Approximate values from a learned model for real and hypothetical materials

ML-r2SCAN+rVV10 run on single-layer SnS supported on Td-MoTe2 finished: unrelaxed work of separation = 0.33 J/m²
ML-r2SCAN+rVV10 run on single-layer MoSSe (S side down) supported on Rh(110) finished: unrelaxed work of separation = 1.83 J/m²
ML-r2SCAN+rVV10 run on single-layer PbI2 supported on Bi(01-12) finished: unrelaxed work of separation = 0.22 J/m²
ML-r2SCAN+rVV10 run on single-layer Bi2Te3 supported on Pd(111) finished: unrelaxed work of separation = 1.86 J/m²
ML-r2SCAN+rVV10 run on single-layer GaS supported on IrTe2 finished: unrelaxed work of separation = 0.24 J/m²
ML-r2SCAN+rVV10 run on single-layer WS2 supported on Ti3C2Cl2 finished: unrelaxed work of separation = 0.29 J/m²
ML-r2SCAN+rVV10 run on single-layer BiOCl supported on CoSi2(111) finished: unrelaxed work of separation = 0.26 J/m²
ML-r2SCAN+rVV10 run on single-layer WS2 supported on Mg(0001) finished: unrelaxed work of separation = 0.46 J/m²
ML-r2SCAN+rVV10 run on single-layer TiS3 supported on Cu(100) finished: unrelaxed work of separation = 1.55 J/m²
ML-r2SCAN+rVV10 run on monolayer GaTe on PdTe2 finished: unrelaxed work of separation = 0.26 J/m²
ML-r2SCAN+rVV10 run on single-layer WSSe (Se side down) supported on Rh(110) finished: unrelaxed work of separation = 1.41 J/m²
ML-r2SCAN+rVV10 run on monolayer WSSe (S side down) on Zn(10-10) finished: unrelaxed work of separation = 0.42 J/m²
ML-r2SCAN+rVV10 run on single-layer HfSe2 supported on Al(111) finished: unrelaxed work of separation = 0.49 J/m²
ML-r2SCAN+rVV10 run on single-layer GaSe supported on Ta(110) finished: unrelaxed work of separation = 4.20 J/m²
ML-r2SCAN+rVV10 run on single-layer GaTe supported on Pb(100) finished: unrelaxed work of separation = 0.28 J/m²
ML-r2SCAN+rVV10 run on single-layer ZrS3 supported on Au(100) finished: unrelaxed work of separation = 0.63 J/m²
ML-r2SCAN+rVV10 run on single-layer MoSe2 supported on ZrC(100) finished: unrelaxed work of separation = 0.56 J/m²
ML-r2SCAN+rVV10 run on single-layer GeSe supported on Pt(110) finished: unrelaxed work of separation = 3.64 J/m²
ML-r2SCAN+rVV10 run on single-layer GaTe supported on CoSi2(110) finished: unrelaxed work of separation = 0.65 J/m²
ML-r2SCAN+rVV10 run on single-layer ZrS2 supported on Pd(100) finished: unrelaxed work of separation = 1.79 J/m²
ML-r2SCAN+rVV10 run on single-layer α-In2Se3 (octahedral In down) supported on NiAl(110) finished: unrelaxed work of separation = 2.31 J/m²
ML-r2SCAN+rVV10 run on single-layer MoTe2 supported on Al(111) finished: unrelaxed work of separation = 0.43 J/m²
ML-r2SCAN+rVV10 run on single-layer WSe2 supported on TaS2 finished: unrelaxed work of separation = 0.35 J/m²
ML-r2SCAN+rVV10 run on monolayer ZrSe2 on Pt3Sn(111) finished: unrelaxed work of separation = 0.99 J/m²
ML-r2SCAN+rVV10 run on monolayer Bi2Se3 on Y(10-10) finished: unrelaxed work of separation = 5.86 J/m²
ML-r2SCAN+rVV10 run on monolayer ZrSe3 on Au(111) finished: unrelaxed work of separation = 0.87 J/m²
ML-r2SCAN+rVV10 run on single-layer TiS3 supported on Pb(110) finished: unrelaxed work of separation = 0.50 J/m²
ML-r2SCAN+rVV10 run on single-layer SnSe supported on Ni(100) finished: unrelaxed work of separation = 2.90 J/m²
ML-r2SCAN+rVV10 run on single-layer MoS2 supported on Zn(10-10) finished: unrelaxed work of separation = 0.43 J/m²
ML-r2SCAN+rVV10 run on single-layer TiS3 supported on Os(0001) finished: unrelaxed work of separation = 2.99 J/m²
ML-r2SCAN+rVV10 run on single-layer ZrS2 supported on ZrSiTe finished: unrelaxed work of separation = 0.26 J/m²
ML-r2SCAN+rVV10 run on single-layer PbI2 supported on Pd(111) finished: unrelaxed work of separation = 1.11 J/m²